monoclinic Sn₂(AsO₄)Cl [P2₁, monoclinic] / ML-r2SCAN+rVV10 / estimated band gap: 3.14 eV
monoclinic Au₂GeTe₂(001) surface [P2₁/c, monoclinic] / ML-r2SCAN meta-GGA / work function: 4.79 eV
tetragonal Ge₂Se [P4/nmm, tetragonal] / ML-r2SCAN meta-GGA / phonon-limited resistivity at 300 K: 50 μΩ cm
tetragonal KNaEuVO₅ [P4/nmm, tetragonal] / ML-r2SCAN and HSE06 / electronic permittivity: 3.26
amorphous Si47S11Se25Te17 / an ML model of a learned potential / density: 3.24 g/cm³
monoclinic rubidium indium pyrophosphate [P2₁/c, monoclinic] / ML-HSE06 hybrid DFT / estimated band gap: 6.05 eV
tetragonal Mg₁₀CuB₅N₁₂(001) surface [P4₂/mnm, tetragonal] / ML-r2SCAN meta-GGA / ionization energy: 3.38 eV
amorphous Hf67Ta28Si5 oxide / ML-r2SCAN with HSE06's shift (remark: a learned potential made the glass; this method failed a lab check) / estimated Tauc gap: 4.97 eV
tetragonal Ti₂Ir₄BaSi [P4/mmm, tetragonal] / ML-r2SCAN meta-GGA / shear modulus: 60 GPa
orthorhombic YZn₅Ga₇FeNi [Pmm2, orthorhombic] / ML-r2SCAN meta-GGA / shear modulus: 48.0 GPa
trigonal ordered CuGa₀.₅Al₀.₅O₂ [P-3m1, trigonal], magnesium atom occupying a copper lattice site (MgCu) / ML-r2SCAN with HSE06 band edges (remark: further charges may be stable) / transition level above valence band (+1/0): 2.54 eV
RbYHf2O6 [C2/m] / ML-HSE06 hybrid DFT / estimated band gap: 5.78 eV
triclinic SrPtH₂Cl₈ [P-1, triclinic] / ML-HSE06 hybrid DFT / electronic permittivity: 3.20
glassy niobium lanthanum hafnium oxide (Nb₀.₄₇La₀.₄₂Hf₀.₁₁O₂.₀₂₅) / ML-r2SCAN+rVV10 (remark: a learned potential made the glass) / density: 5.85 g/cm³
CaPt2Au3 [Pca21] / ML-r2SCAN meta-GGA / phonon-limited resistivity at 300 K: 14.8 μΩ cm
CuInS₂ (110)/trigonal Si₃N₄ (10-10) heterostructure / ML-r2SCAN+rVV10 with HSE06 band edges / valence offset (film less substrate): 1.11 eV
tetragonal Nb₅Mn₄Fe [P4/mmm, tetragonal], migration of the niobium vacancy, path: the easiest / ML-r2SCAN on a learned potential's paths / migration barrier: 1.44 eV
1L-BiOBr supported on IrO₂ (110) / ML-r2SCAN+rVV10 / unrelaxed work of separation: 0.74 J/m²
In0.6875Ga0.3125As/MgSe on InP(001) / ML-HSE06 with spin–orbit coupling (remark: this method failed a lab check) / electron barrier from the first layer into the second: 1.16 eV
amorphous Al₀.₇Si₀.₃O₁.₆₅ on GaN / ML-r2SCAN with hybrid band edges (remark: a learned potential made the glass; this method failed a lab check) / electron barrier: 3.25 eV
orthorhombic K₅Pa₄Ir₁₂Si₁₂(311) surface [Cmmm, orthorhombic] / ML-r2SCAN+rVV10 / work function: 3.26 eV
junction between Al₀.₀₆₂₅Ga₀.₉₃₇₅As₀.₅P₀.₀₆₂₅Sb₀.₄₃₇₅ and Ga₀.₈₇₅Al₀.₁₂₅Sb on InP₀.₉₃₇₅Sb₀.₀₆₂₅(110) / ML-HSE06 with spin–orbit coupling (remark: this method failed a lab check) / electron barrier from the first layer into the second: 0.39 eV
CaS (100) on a body-centered cubic W (100) substrate / ML-r2SCAN+rVV10 (remark: this method failed a lab check) / work of separation: 1.73 J/m²
HfN (100)/ZnSnO₃ (11-20) / ML-r2SCAN+rVV10 with HSE06 band edges (remark: this method failed a lab check) / electron barrier: -0.35 eV